orthorhombic NaBa3Nd3Ge6O20 (Ama2) by ML-DFT-r2SCAN => electron density of states mass 0.5 m_e
hexagonal Ag8Cr3O12Br2 (P6_3/m) by ML-DFT-r2SCAN => electron density of states mass 7 m_e
monoclinic Na3Zn2Hg4H9S12 (P2_1/m) by ML-r2SCAN+rVV10 => electron density of states mass 0.4 m_e
monoclinic Ca2CoNb2O8 (C2/c) by ML-r2SCAN+U => electron density of states mass 5 m_e
triclinic AlNiBPtO6 (P-1) by ML-r2SCAN+U => electron density of states mass 8 m_e
TlK2NpBr6 (R3) by ML-r2SCAN+rVV10 => electron density of states mass 20 m_e
Be(NO3)F (P212121) by ML-r2SCAN+rVV10 => electron density of states mass 12 m_e
BaSr4Ca7Ga8As16 (C2/m) by ML-r2SCAN+rVV10 => electron density of states mass 0.5 m_e
monoclinic TiCo2O6 (C2/m) by ML-r2SCAN+U+rVV10 => electron density of states mass 6 m_e
monoclinic TlSmP2S7 (P2_1/c) by ML-DFT-r2SCAN => electron density of states mass 4 m_e
tetragonal K5Ni5As2P3Se20 (I4/mcm) by ML-r2SCAN+rVV10 => electron density of states mass 1.6 m_e
monoclinic Cu2TeWO8 (Pm) by ML-DFT-r2SCAN => electron density of states mass 5 m_e
Cs2SiOSe2 (C2/m) by ML-r2SCAN+rVV10 => electron density of states mass 0.5 m_e
hexagonal Sn6GeO8 (P6_3mc) by ML-DFT-r2SCAN => electron density of states mass 1.0 m_e
monoclinic Tl3Ca2BiO6 (C2/m) by ML-DFT-r2SCAN => electron density of states mass 0.6 m_e
Ge14H14IN3O3S (P-1) by ML-r2SCAN+rVV10 => electron density of states mass 2.2 m_e